Estimates for ideal, clean interfaces

ML-predicted r2SCAN+rVV10 run on hexagonal ZnS (0001)A [4H polytype] covered by hexagonal Pt2B (0001) (remark: this method failed a lab check: work of separation) finished: separation work = 1.4 J/m2
ML-predicted r2SCAN+rVV10 run on cubic LuMg (110) covered by orthorhombic Pd3Te2 (021) finished: separation work = 2.99 J/m2
ML-predicted r2SCAN+rVV10 run on cubic Si (100) covered by monoclinic LuTaO4 (010) finished: separation work = 0.89 J/m2
ML-predicted r2SCAN+rVV10 run on cubic CdF2 (110) covered by tetragonal CuGaS2 (101) finished: separation work = 1.05 J/m2
ML-predicted r2SCAN+rVV10 run on cubic RhSi (110) covered by hexagonal NbAu2 (11-20) finished: separation work = 3.42 J/m2
ML-predicted r2SCAN+rVV10 run on orthorhombic ZnCl2 (010) covered by tetragonal CdZnTe2 (001) [zincblende (100)] finished: separation work = 0.66 J/m2
ML-predicted r2SCAN+rVV10 run on tetragonal ZnSnP2 (100) covered by orthorhombic Cr3C2 (001) (remark: this method failed a lab check: work of separation) finished: separation work = 2.57 J/m2
ML-predicted r2SCAN+rVV10 run on Si3N4 (10−10) (β-silicon nitride type) with a Co (0001) overlayer (remark: this method failed its lab check) finished: ideal work of separation (W_sep) = 2.56 J/m2